## junction between Ge0.90625Si0.09375 and ZnTe0.25Se0.75, pseudomorphic on Si0.75Ge0.25(001)
ML-HSE06+SOC results
remark: this method failed a lab check
VBM of Si0.09375Ge0.90625 relative to ZnSe0.75Te0.25: 1.0 eV

## monoclinic Rh3Co11FeLi3 (100) in C2/m
an ML model of the study of adsorption in HSE06+D4 (starting from r²SCAN's structures) results
HSE06-D4 Ead of Cl: -2.1 eV